Machine-learning estimates for known or invented materials (not simulated directly).

ML-r2SCAN run on Ag host with Mn solute at T = 600 K finished: free energy change per solute atom on segregation from the bulk to grain boundaries = 0.0 eV
ML-HSE06 run on orthorhombic CdZnBe4Se6 (Fdd2) finished: optical dielectric constant = 5.8